ML estimates for known or invented materials (not simulated directly).

an ML model of the study of a defect (r2SCAN+rVV10, against HSE06's band edges, with one trapped carrier's self-interaction removed) gives Cu on Hg's site in HgSe [P3221] (remark: further charges may be stable) a ΔEf of the defect at midgap under optimal growth conditions for its formation of 0.44 eV. ML-r2SCAN with HSE06 band edges predicts that a substitutional H impurity at the S site in AgBi₂KS₄ [No. 36] (at the chemical potential limit most favorable to the defect) (remark: further charges may be stable) has a midgap formation energy of 1.29 eV. an ML model of the study of a defect (r2SCAN, against HSE06's band edges) gives B on Si's site in Mg2SiO4 [I-42d] (remark: further charges may be stable) a ΔEf of the defect at midgap under optimal growth conditions for its formation of 1.36 eV. ML-r2SCAN+rVV10 with HSE06 band edges predicts that a substitutional Pm impurity at the In site in In₂BaSe₄ [No. 70] (at the chemical potential limit most favorable to the defect) (remark: further charges may be stable) has a midgap formation energy of 1.07 eV. ML-r2SCAN+rVV10 with HSE06 band edges predicts that Se vacancy in RbRhSe2 [R-3m] (in the growth that favours it most) (remark: further charges may be stable) has a midgap formation energy of 1.74 eV. an ML model of the study of a defect (r2SCAN, against HSE06's band edges) predicts that interstitial N in LaAsTe [No. 62] (remark: further charges may be stable) has a ΔEf of the defect at midgap under optimal growth conditions for its formation of 3.27 eV. ML-r2SCAN+rVV10 with HSE06 band edges predicts that a vacancy on the Se sublattice in BaAsSe₃ [No. 14] (at the chemical potential limit most favorable to the defect) (remark: further charges may be stable) has a midgap formation energy of 0.46 eV. an ML model of the study of a defect (r2SCAN, against HSE06's band edges) gives interstitial H in CaBaS₂ [No. 129] (remark: further charges may be stable) a ΔEf of the defect at midgap under optimal growth conditions for its formation of 1.35 eV. ML-r2SCAN with HSE06 band edges gives a substitutional Ge impurity at the Sc site in Be₂Sc₂C₂S [No. 166] (at the chemical potential limit most favorable to the defect) (remark: further charges may be stable) a midgap formation energy of 1.97 eV. ML-r2SCAN+rVV10 with HSE06 band edges gives a substitutional Si impurity at the Hg site in CdHgTe₂ [No. 115] (at the chemical potential limit most favorable to the defect) (remark: further charges may be stable) a midgap formation energy of 0.72 eV. an ML model of the study of a defect (r2SCAN+rVV10, against HSE06's band edges) predicts that interstitial H in AlSiTe [No. 166] (remark: further charges may be stable) has a ΔEf of the defect at midgap under optimal growth conditions for its formation of 1.33 eV. ML-r2SCAN with HSE06 band edges gives Mg on Ga's site in Ga7AlAs8 [F-43m] (in the growth that favours it most) (remark: further charges may be stable) a midgap formation energy of 0.29 eV. ML-r2SCAN with HSE06 band edges predicts that a substitutional Li impurity at the Sn site in SnIn₂SrO₆ [No. 146] (at the chemical potential limit most favorable to the defect) (remark: further charges may be stable) has a midgap formation energy of 3.80 eV. ML-r2SCAN with HSE06 band edges gives a substitutional La impurity at the Ba site in norsethite BaMgC₂O₆ [No. 167] (at the chemical potential limit most favorable to the defect) (remark: further charges may be stable) a midgap formation energy of 0.73 eV. ML-r2SCAN+rVV10 with HSE06 band edges predicts that Mn vacancy in MnIn2Se2S2 [P1] (in the growth that favours it most) (remark: further charges may be stable) has a midgap formation energy of 1.45 eV. ML-r2SCAN+rVV10 with HSE06 band edges gives interstitial Ga in CrSb₃Te₆ [No. 166] (at the chemical potential limit most favorable to the defect) (remark: further charges may be stable) a midgap formation energy of 1.31 eV.